Within ML-r2SCAN+rVV10, Y9Mg6V4Pd8 (I4/mmm) is found to have a formation enthalpy of -0.49 eV atom⁻¹.
a TaNi3(100) contact on PbF2(110) was studied in ML-r2SCAN+rVV10 with HSE06 band edges (remark: this method failed a lab check), where its Schottky barrier to the conduction band equals 1.79 eV.
Na2In2GeSe6 (Cc) was studied in ML-r2SCAN+rVV10, where its formation enthalpy equals -0.80 eV atom⁻¹.
Within ML-r2SCAN with HSE06's shift, amorphous Nb43La42Te15 oxide (remark: a learned potential made the glass; this method failed a lab check) is found to have an estimated E_Tauc of 4.20 eV.
ditantalum silicide (Ta2Si) (P-62m) was studied in ML-hybrid DFT (HSE06), where its estimated E_gap equals 0.00 eV.
Within ML-DFT (r2SCAN), VAg5S4Br2 (Amm2) is found to have an estimated E_gap of 0.53 eV.
Pr5C2Cl9 (P-1) was studied in ML-DFT (r2SCAN), where its static dielectric constant ε0 equals 11.1.
Within ML-r2SCAN+rVV10, amorphous La13.5Si11.9Al8.5Mg4.6O61.5 (remark: a learned potential made the glass) is found to have a modulus of elasticity in tension of 87 GPa.
amorphous Mg88B9Zr3 was studied in ML-DFT (r2SCAN) (remark: a learned potential made the glass; the modulus is about 15% above a fully relaxed glass's), where its modulus of elasticity in tension equals 41.3 GPa.
Within ML-DFT (r2SCAN), Ti3Sb deposited on HfO2, interfacial oxygen 7 nm⁻² (remark: a learned potential made the glass) is found to have an ideal work of separation with unrelaxed surfaces of 3.40 J/m².
Au(111) on Ti-ended CaTiO3(010) (orthorhombic perovskite structure) was studied in ML-r2SCAN+rVV10 with HSE06 band edges, where its Schottky barrier to the conduction band equals 1.00 eV.
Within ML-r2SCANh, ordered BaZr0.75Ti0.25O3 (I4mm) is found to have an estimated E_gap of 3.93 eV.